Surrogate-model predictions

{"compound": "Ti(0001) coating on LiAlO2(100)", "method": "surrogate r2SCAN+rVV10", "remark": "this method failed a lab check: a work of adhesion's change between two substrates", "separation work [J/m2]": 1.28}